Au4Ag (space group C2/c) by ML-r2SCAN meta-GGA -> resistivity times mean free path along best axis 10 ×10⁻¹⁶ Ω m²
Ca₃PdCu₈ (space group R3m) by ML-r2SCAN meta-GGA -> reflectance (633 nm) 64 %
Tm₃CrO₆ (space group R-3) by ML-r2SCAN meta-GGA -> Young's modulus 193 GPa
Al₅Sc₄ (space group I4/mmm) by ML-r2SCAN meta-GGA -> interband ε2 (1 eV) 34
LaNiBi₄ (space group Cmcm) by ML-r2SCAN meta-GGA -> reflectance (650 nm) 62 %
Na₂PbGeBr₆ (space group R3) by ML-r²SCAN+rVV10 -> hole density of states mass 0.7 m_e
Li2HgGeTe3Se (space group Cm) by ML-r²SCAN+rVV10 -> vibrational free energy (1000 K) -466 meV/atom
La₅Pd₂Ni₅ (space group C2/m) by ML-r2SCAN meta-GGA -> cohesive energy 4.6 eV/atom